Estimates, from a fitted model

Columns: ML-estimated linear thermal expansion coefficient [10⁻⁶/K]; ML-estimated enthalpy of formation [eV/atom]; ML-estimated thermal conductivity [W/(m K)]; ML-estimated bulk modulus B [GPa]; ML-estimated Debye temperature Θ_D [K]
Cu0.3Au0.7: 15.1 -0.04 205 165 200
SrMn6Co2Ca3As8: 16.6 -0.73 2.50 55 280
Mg2TiS4: 12.4 -1.55 1.80 61 400
P2IO7: 20.3 -1.69 2.94 31.8 320
LaCr0.91Mg0.09O3: 8.8 -3.20 4.43 184 520
Pnma Ni2SiS4: 13.2 -0.64 2.78 78 380
Cs3Ag(MoO4)2: 26.0 -1.96 0.80 28.6 180
As7.52Sb0.48S8.1: 28.3 -0.17 1.17 12.5 180